# Properties predicted by machine learning for materials that may not exist (not first-principles results)

ML-r2SCAN+U run on copper scandium chromium oxide (CuScCr₂O₇) [P1] finished: m_h = 4.3 m_0
ML-r²SCAN run on amorphous Y45Si40La15 oxide (remark: a learned potential made the glass) finished: formation energy = -3.47 eV atom⁻¹
ML-r²SCAN run on intermetallic TaGa₂(012) surface [Pnma] finished: WF = 4.41 eV
ML-r2SCAN+rVV10 with HSE06 band edges run on beryllium cadmium telluride (BeCd₃Te₄) [P-43m], La at the Cd position (La_{Cd}), at the allowed chemical potentials that minimize its formation energy (remark: further charges may be stable) finished: formation energy for E_F in the middle of the band gap = 1.68 eV
ML-r²SCAN run on intermetallic BaAu [Pnma], neutral vacant Ba site (Va_{Ba}), Ba-rich regime finished: defect formation enthalpy ΔH_f = 1.92 eV
ML-r2SCAN+rVV10 with HSE06 band edges run on Pt₃Sn(111)/TiO₂(110) (brookite type) finished: n-type Schottky barrier = 0.61 eV
ML-r²SCAN run on La2Sc2Au2O [I4/mmm] finished: compression modulus = 87 GPa
ML-r2SCAN with HSE06's shift run on amorphous Ge₀.₂₅As₀.₁₃Te₀.₁₂Se₀.₅ (remark: a learned potential made the glass; this method failed a lab check) finished: predicted Tauc-plot optical bandgap = 1.25 eV
ML-r2SCAN+rVV10 with HSE06 band edges run on Ga₂TeS₂ [Cc], Co at the Ga position (Co_{Ga}) (remark: further charges may be stable) finished: transition level ε(0/+1) measured from the VBM = 0.13 eV
ML-r²SCAN run on iridium palladium germanide (IrPd₃Ge₂) [Ibam], (120) surface plane finished: surface energy per unit area = 1.44 J m-2
ML-r²SCAN run on amorphous SiO2/HfO2 with an oxide layer of 75% Sm and 25% Sr (remark: a learned potential made the glass; this method failed a lab check; the HfO2 is largely crystalline) finished: ΔV_th = -0.714 V
ML-r²SCAN run on Sc2ZrO5 [Cmc21], (110) surface, from the bulk band edges finished: E_vac − E_VBM = 6.59 eV